Within ML-r²SCAN, orthorhombic Zr24Al3Co21Pt16 (space group Cmmm) is found to have a plasma energy of 2.21 eV. Within ML-r²SCAN, SrAu2Si2 (space group P4/nmm) is found to have a plasma energy of 5.30 eV. Within ML-r²SCAN, from the Fermi surface, tetragonal LaFe5SiB3C (space group P4mm) is found to have a mean plasma energy ħω_p of 2.31 eV. Within ML-r²SCAN, hexagonal Mo3CrRh12 (space group P-6m2) is found to have a plasma energy of 4.18 eV.